CaSbF5 [Pbcm]
functional: ML-r2SCAN
remark: without LO-TO splitting
maximum zone-center phonon frequency (no LO-TO splitting): 554 cm^-1

Hf₂ZrTi₃O₁₂ [P1, triclinic]
functional: ML-r2SCAN, quasi-harmonic to first order
mean linear thermal expansion coefficient at 300 K from r2SCAN: 8 ppm/°C

non-crystalline Ti₀.₃₇Si₀.₃₅Y₀.₂₈O₁.₈₆
functional: an ML model of a learned potential
density (d): 3.9 g cm⁻³

film of tetragonal Hf₂Ge (112) on hexagonal MoS₂ (0001)
functional: ML-r2SCAN+rVV10
remark: this method failed a lab check
W_sep: 1.4 J m-2

MoSBr [F4̄3m, cubic]
functional: ML-r2SCAN
remark: without LO-TO splitting
maximum zone-center phonon frequency (no LO-TO splitting): 448 cm^-1

ErPt₃/AlN (0001) stack
functional: ML-r2SCAN
interface energy: 1.7 J m-2

Rb₆MoAs₆W₂O₂₇ [P4₂mc, tetragonal]
functional: ML-r2SCAN
remark: without LO-TO splitting
maximum zone-center phonon frequency (no LO-TO splitting): 1007 cm^-1

InAs₁₋ₓPₓ (x = 0.3125)/AlAs₁₋ₓSbₓ (x = 0.8125) on a (001) InAs substrate
functional: ML-HSE06 + SOC
remark: this method failed a lab check
Ec(AlAs₀.₁₈₇₅Sb₀.₈₁₂₅) - Ec(InAs₀.₆₈₇₅P₀.₃₁₂₅): 1.2 eV

GaAs₁₋ₓSbₓ (x = 0.625)/InₓAl₁₋ₓSb (x = 0.25) on a (001) In₀.₄₃₇₅Ga₀.₅₆₂₅As substrate
functional: ML-HSE06 + SOC
remark: this method failed a lab check
Ev(GaAs₀.₃₇₅Sb₀.₆₂₅) - Ev(In₀.₂₅Al₀.₇₅Sb): -0.1 eV

La electrode on amorphous Al₂O₃, with 7 O/nm² at the interface
functional: ML-r2SCAN
remark: a learned potential made the glass
work of separation W_sep without relaxation: 2.9 J m-2

Ba3NaGaCu5Pd2 [I4/mmm]
functional: ML-r2SCAN+rVV10, from the Fermi surface
directionally averaged Drude plasma energy: 3.2 eV

non-crystalline Si-B (9 at.% B, balance Si, mass density 2.408 g cm⁻³)
functional: ML-r2SCAN+rVV10
remark: a learned potential made the glass
E: 124 GPa